# Values estimated by a neural network for known or invented materials (not calculations)

[ML-r²SCAN+rVV10] C13H14N2O6 (space group P1): predicted electronic band gap = 2.6 eV